Estimated by a model fitted to DFT

Calculations on TiB (001) [Pnma] on a Rh2S3 (100) [Pbcn] substrate with surrogate r2SCAN+rVV10 (remark: this method failed a lab check: work of separation) yield an ideal work of separation of 3.63 J/m2.
With surrogate r2SCAN+rVV10, we obtain for Pa (101) [I4/mmm] on a SnO2 (101) [P42/mnm] substrate (remark: this method failed a lab check: work of separation) an ideal work of separation of 6.79 J/m2.
Calculations on TiN (100) [Fm-3m] on a HfH2 (112) [I4/mmm] substrate with surrogate r2SCAN+rVV10 yield an ideal work of separation of 2.14 J/m2.
Calculations on TiAl3 (112) [I4/mmm] on a Cu3NbS4 (110) [P-43m] substrate with surrogate r2SCAN+rVV10 (remark: this method failed a lab check: work of separation) yield an ideal work of separation of 1.31 J/m2.
Calculations on Pnma Cr3C(010) on R-3m NaRhO2(0001) with surrogate r2SCAN+rVV10 (remark: this method failed a lab check: work of separation) yield an ideal work of separation of 1.08 J/m2.
Calculations on Al (110) [Fm-3m] on a SrHg (100) [Pm-3m] substrate with surrogate r2SCAN+rVV10 yield an ideal work of separation of 1.74 J/m2.
With surrogate r2SCAN+rVV10, we obtain for P63/mcm Y5Si3(0001) on Fm-3m Pd(111) an ideal work of separation of 3.73 J/m2.
With surrogate r2SCAN+rVV10, we obtain for Pmmn Cu3Sn(100) on P63/mmc Zr(0001) an ideal work of separation of 3.3 J/m2.
With surrogate r2SCAN+rVV10, we obtain for Ni3N (10-11) [P6322] on a NdMg2 (110) [Fd-3m] substrate an ideal work of separation of 3.56 J/m2.
With surrogate r2SCAN+rVV10, we obtain for Co (10-11) [P63/mmc] on a V (100) [Im-3m] substrate an ideal work of separation of 4.47 J/m2.
Calculations on SrSnO3 (010) [Pnma] on an Al2O3 (100) [C2/m] substrate with surrogate r2SCAN+rVV10 yield an ideal work of separation of 2.21 J/m2.
Calculations on GeSe (100) [Pnma] on a Li2ZrF6 (10-10) [P-31m] substrate with surrogate r2SCAN+rVV10 yield an ideal work of separation of 0.26 J/m2.